Estimates, from a fitted model

For each compound: ML-estimated longitudinal sound velocity [km/s]; ML-estimated formation enthalpy [eV per atom]; ML-estimated modulus of compression [GPa]; ML-estimated melting point [K]
Zr0.4Sc0.6MoFe (space group #194), 5.4, -0.17, 160, 1600
RbMg2BCl2O3, 4.9, -2.66, 30, 1200
Fe2Hg12Mo, 2.5, 0.15, 61, 630
PdCoAs, 4.8, -0.35, 160, 1200
CaCoBi, 3.5, -0.41, 57, 1300
Ca2ZnSb2, 4.1, -0.86, 43, 1400
SrMg(SiO3)2, 7.2, -3.33, 100, 1700
CoAl2, 7.2, -0.40, 130, 1400
ZnZrNi2Sb2, 4.7, -0.60, 100, 1400
VOs0.25Pt0.75 (space group Pm-3m), 5.3, -0.42, 260, 2000
BeFe(SiO3)2, 7.8, -2.81, 140, 1600
YInPd, 4.1, -0.86, 90, 1600
BaCaMgN2, 5.5, -0.90, 69, 1500
SrEu2Fe6As6, 4.0, -0.64, 53, 1400
DyBr2.6Cl0.4, 2.6, -2.24, 19, 1100
Sr0.95Fe3.68Ru0.32Sb12, 4.3, -0.20, 90, 1100
Ge2InLiSe5, 3.2, -0.62, 34, 930
AlGeTe3, 3.0, -0.34, 34, 900
As10Mg3Si3Zn6, 4.8, -0.37, 64, 1300
ZnZrN2, 6.9, -1.17, 170, 2000
Ca0.95La0.05FeAs2, 4.6, -0.71, 69, 1400
Ti2AlC0.23N0.77, 9, -1.11, 170, 2300
CaFe2Sb2, 3.8, -0.38, 56, 1400
K2RbFeP2O8, 5.2, -2.42, 53, 1200